Approximate values from a learned model for materials that may not exist (not calculations).

We ran ML-r2SCAN meta-GGA on Ti2ZnAl in P4/mmm and found that its wavelength of the reflectance dip is 579 nm.
We ran ML-r2SCAN meta-GGA on FePtAs2 (iron platinum arsenide) in P4/nmm and found that its wavelength of the reflectance dip is 450 nm.
We ran ML-r2SCAN meta-GGA on Ga4Sb2Sr3 in P4/nmm and found that its wavelength of the reflectance dip is 513 nm.
We ran ML-r2SCAN meta-GGA on the Ti-Pt-Cu compound TiPtCu in I4mm and found that its wavelength of the reflectance dip is 546 nm.
We ran ML-r2SCAN meta-GGA on CaSb5Sn6 in Immm and found that its wavelength of the reflectance dip is 571 nm.
When the La-Rh-Pt compound La4Rh3Pt in R-3m is calculated with ML-r2SCAN meta-GGA, the wavelength of the reflectance dip is 491 nm.
We ran ML-r2SCAN meta-GGA on BaPd2AsSe4 in I-42m and found that its wavelength of the reflectance dip is 473 nm.
We ran ML-r2SCAN meta-GGA on CSc3Si in P4/mbm and found that its wavelength of the reflectance dip is 472 nm.
When the Sr-La-Y-In compound SrLa4Y3In8 in F-43m is calculated with ML-r2SCAN meta-GGA, the wavelength of the reflectance dip is 624 nm.
We ran ML-r2SCAN meta-GGA on the Zr-Pt compound Zr3Pt in Pm-3m and found that its wavelength of the reflectance dip is 432 nm.
When the Sc-Ir-Fe compound Sc5IrFe4 in P4/mmm is calculated with ML-r2SCAN meta-GGA, the wavelength of the reflectance dip is 459 nm.
When the Ti-Pt-Au compound Ti2Pt2Au in P4/mbm is calculated with ML-r2SCAN meta-GGA, the wavelength of the reflectance dip is 465 nm.
We ran ML-r2SCAN meta-GGA on Ga3Ge3Ni2Ru in P-62m and found that its wavelength of the reflectance dip is 505 nm.
When LaCu2P (lanthanum copper phosphide) in Cmcm is calculated with ML-r2SCAN meta-GGA, the wavelength of the reflectance dip is 547 nm.
When Hf5ZrTi3 in P63/mcm is calculated with ML-r2SCAN meta-GGA, the wavelength of the reflectance dip is 570 nm.
When CoIr2Ru8 in Immm is calculated with ML-r2SCAN meta-GGA, the wavelength of the reflectance dip is 515 nm.
When Ca4Zr2SeS2 in P4/nmm is calculated with ML-r2SCAN+rVV10, the wavelength of the reflectance dip is 447 nm.
When SrTiTe2 (strontium titanium telluride) in P-3m1 is calculated with ML-r2SCAN+rVV10, the wavelength of the reflectance dip is 637 nm.
When the Ca-Au-Al compound CaAu2Al3 in C2/m is calculated with ML-r2SCAN meta-GGA, the wavelength of the reflectance dip is 455 nm.
When the Ta-Co-Fe compound Ta2Co2Fe in P4/mbm is calculated with ML-r2SCAN meta-GGA, the wavelength of the reflectance dip is 557 nm.
We ran ML-r2SCAN meta-GGA on the V-Ti-Al compound V2TiAl in I4/mmm and found that its wavelength of the reflectance dip is 525 nm.
We ran ML-r2SCAN meta-GGA on Sc2PtCoC (scandium platinum cobalt carbide) in P4/mmm and found that its wavelength of the reflectance dip is 482 nm.
We ran ML-r2SCAN meta-GGA on the Nb-Ga-In compound Nb12Ga3In in Pmmm and found that its wavelength of the reflectance dip is 486 nm.
When the Zr-Ti-Mo compound ZrTi4Mo5 in P4/mmm is calculated with ML-r2SCAN meta-GGA, the wavelength of the reflectance dip is 466 nm.